These calculated values have been blurred a little, so none is exact.

Modelling a N atom occupying an O lattice site adjacent to a vacant Mg site (NO–VMg) in B1 magnesium monoxide (remark: N_O–v_Mg can rearrange into a lower defect) with approximate hybrid DFT (HSE06), one finds that the metastable E$_{c}$ − ε(+/0) is about 3.42 eV.
The approximate hybrid DFT (HSE06) prediction for the metastable E$_{c}$ − ε(+/0) of an In atom occupying a Sn lattice site adjacent to a N atom occupying an O lattice site (InSn–NO) in rutile tin(IV) oxide (P4$_{2}$/mnm) is about 1.29 eV.
Estimated metastable E$_{c}$ − ε(0/−) for a F atom occupying an O lattice site adjacent to a F atom occupying an O lattice site (FO–FO) in α-quartz silicon(IV) oxide (approximate hybrid DFT (HSE06)): about -0.38 eV.
The approximate hybrid DFT (HSE06) number for the metastable E$_{c}$ − ε(2+/+) of a Mg atom occupying a Ti lattice site adjacent to a N atom occupying an O lattice site (MgTi–NO) in anatase (titanium(IV) oxide) is 1.6 eV.
With exchange and correlation described by approximate hybrid DFT (HSE06), the metastable E$_{c}$ − ε(4+/3+) for a N atom occupying an O lattice site adjacent to a Ti atom occupying a Hf lattice site (NO–TiHf) in ferroelectric orthorhombic hafnium(IV) oxide is 5.11 eV.
Based on approximate hybrid DFT (HSE06), the metastable E$_{c}$ − ε(2+/+) for N on O's site next to N on O's site in rutile GeO2 (P42/mnm) is estimated at about 2.2 eV.
Checked the approximate hybrid DFT (HSE06) metastable E$_{c}$ − ε(3+/2+) for an O atom occupying a C lattice site adjacent to interstitial H (O$_{\mathrm{C}}$–H$_{\mathrm{i}}$) in 3C-carborundum (F$\bar{4}$3m) and got about 0.59 eV.
Checked the approximate hybrid DFT (HSE06) metastable E$_{c}$ − ε(3−/4−) for a Si antisite on the Hf site adjacent to a Si antisite on the Hf site (SiHf–SiHf) in hafnon (hafnium(IV) silicate) (remark: some electrons of Si_Hf–Si_Hf(-4) may be the host's own; Si_Hf–Si_Hf(-4) may not be converged) and got about 1.28 eV.
Our approximate hybrid DFT (HSE06) estimate of the metastable E$_{c}$ − ε(6+/5+) for a C atom occupying an O lattice site adjacent to a Zr atom occupying a Hf lattice site (CO–ZrHf) in ferroelectric orthorhombic hafnium(IV) oxide (remark: C_O–Zr_Hf(+6) has rearranged away from the named sites; the host may rearrange around C_O–Zr_Hf(+6); C_O–Zr_Hf(+6) may not be converged) is about 2.56 eV.
Approximate hybrid DFT (HSE06) | a vacant Hf site (VHf) in ferroelectric orthorhombic hafnium(IV) oxide (remark: v_Hf(-4) may not be converged; v_Hf can rearrange into a lower defect) | metastable E$_{c}$ − ε(3−/4−) | about 4.32 eV
The approximate hybrid DFT (HSE06) functional places the metastable E$_{c}$ − ε(3−/4−) for Mg on Hf's site next to Mg on Hf's site in monoclinic HfO2 (P21/c) (remark: Mg_Hf–Mg_Hf(-4) may not be converged) at 3.70 eV.
For the metastable E$_{c}$ − ε(3+/2+) of N on O's site next to W on Hf's site in HfZrO4 (Pc, an ordered alloy) (remark: a level of N_O–W_Hf may be missing), approximate hybrid DFT (HSE06) yields about 3.71 eV.
Modelling a Zn atom occupying an In lattice site adjacent to a vacant In site (ZnIn–VIn) in bixbyite diindium trioxide (Ia$\bar{3}$) with approximate hybrid DFT (HSE06), one finds that the metastable E$_{c}$ − ε(2−/3−) is -0.4 eV.
